## Tl4Nb4O13 in Imm2, no. 44, (001) surface plane
ML-r2SCAN+rVV10 results
ionization potential: 5.70 eV

## MnS in Fm-3m, (100) surface
ML-DFT (r2SCAN) results
ionization potential: 4.92 eV

## B3AsN2 in R-3m, no. 166, (0001) surface plane
ML-DFT (r2SCAN) results
ionization potential: 5.34 eV

## CaSeF6 in R-3, no. 148, (01-12) surface plane
ML-DFT (r2SCAN) results
ionization potential: 7.81 eV

## Cs2SiSe3 in C2/m, (001) surface
ML-DFT (r2SCAN) results
ionization potential: 4.37 eV

## Cs2LiFeF6 in Fm-3m, no. 225, (110) surface plane
ML-DFT (r2SCAN) results
ionization potential: 6.50 eV

## KLi2Br3 in P-3m1, (10-11) surface
ML-DFT (r2SCAN) results
ionization potential: 6.29 eV

## Na3LiWO5 in P-1, (132) surface
ML-DFT (r2SCAN) results
ionization potential: 4.87 eV